Estimates for ideal, clean interfaces

1. ThSe(100) with a Cu3Au(100) overlayer: ML-estimated r2SCAN+rVV10 ideal work of separation (W_sep) 1.9 J/m2
2. Ba(110)/MgF2(100) interface: ML-estimated r2SCAN+rVV10 (remark: this method failed a lab check: a work of adhesion's change between two substrates) separation work 0.4 J/m2
3. Ca4As2O(001) with a TaRu(101) overlayer: ML-estimated r2SCAN+rVV10 (remark: this method failed a lab check: work of separation) ideal work of separation (W_sep) 2 J/m2
4. FePt(001) with a HoTe(100) overlayer: ML-estimated r2SCAN+rVV10 ideal work of separation (W_sep) 2.5 J/m2
5. Cu2CdGeTe4(001) with a RbNdS2(10-14) overlayer: ML-estimated r2SCAN+rVV10 ideal work of separation (W_sep) 0.6 J/m2
6. Mo(110)/MgWO4(−111) interface: ML-estimated r2SCAN+rVV10 (remark: this method failed a lab check: a work of adhesion's change between two substrates) separation work 1.8 J/m2
7. Hf(0001) on Sr-ended SrVO3(001) (cubic perovskite structure): ML-estimated r2SCAN+rVV10 (remark: this method has passed no lab check, and failed one on pairs that react) separation work 1.8 J/m2
8. Immm K2PtS2(001) on P-6m2 InSe(0001): ML-estimated r2SCAN+rVV10 ideal work of separation (W_sep) 0.3 J/m2
9. Cd2GeAs4(001) with a Nb5B6(010) overlayer: ML-estimated r2SCAN+rVV10 (remark: this method failed a lab check: work of separation) ideal work of separation (W_sep) 2.6 J/m2
10. Ce(001)/ZnO(11−20) interface: ML-estimated r2SCAN+rVV10 (remark: this method failed a lab check: a work of adhesion's change between two substrates) separation work 2.4 J/m2
11. BaSnO3(100) with a WC(10-11) overlayer: ML-estimated r2SCAN+rVV10 (remark: this method failed a lab check: work of separation) ideal work of separation (W_sep) 2.9 J/m2
12. Fm-3m Au(100) on Pnma Ru2Si(001): ML-estimated r2SCAN+rVV10 ideal work of separation (W_sep) 2.8 J/m2
13. monoclinic Al2O3(100) with a Rb2PtS2(011) overlayer: ML-estimated r2SCAN+rVV10 ideal work of separation (W_sep) 0.3 J/m2
14. SrAs(10-10) with a Ba2BiSbO6(11-20) overlayer: ML-estimated r2SCAN+rVV10 ideal work of separation (W_sep) 1.4 J/m2
15. R-3m Ti5Al2C3(0001) on Pbcn BiVO4(010): ML-estimated r2SCAN+rVV10 (remark: this method failed a lab check: work of separation) ideal work of separation (W_sep) 3.6 J/m2
16. Pd5B2(100) with a W5Si3(101) overlayer: ML-estimated r2SCAN+rVV10 ideal work of separation (W_sep) 4.1 J/m2
17. Cs(100) with a SrRuO3(010) overlayer: ML-estimated r2SCAN+rVV10 ideal work of separation (W_sep) 1.7 J/m2
18. Bi2SiO5(100) with a Sr2B2O5(001) overlayer: ML-estimated r2SCAN+rVV10 ideal work of separation (W_sep) 1.2 J/m2
19. MnPd(110) with a PdSi(011) overlayer: ML-estimated r2SCAN+rVV10 ideal work of separation (W_sep) 2.8 J/m2
20. Na3P(10-10) with a Ni3P(101) overlayer: ML-estimated r2SCAN+rVV10 (remark: this method failed a lab check: work of separation) ideal work of separation (W_sep) 1.4 J/m2
21. TaRu(101) with a Cu3Ge(100) overlayer: ML-estimated r2SCAN+rVV10 ideal work of separation (W_sep) 3.7 J/m2
22. P4/nmm LaOF(001) on Cmce Ba2PdF6(100): ML-estimated r2SCAN+rVV10 ideal work of separation (W_sep) 1.4 J/m2
23. Na2PtO2(001) with a K(100) overlayer: ML-estimated r2SCAN+rVV10 (remark: this method failed a lab check: work of separation) ideal work of separation (W_sep) 0.4 J/m2
24. Pt(111)/NbN(001) interface: ML-estimated r2SCAN+rVV10 (remark: this method has passed no lab check, and failed one on pairs that react) separation work 3.5 J/m2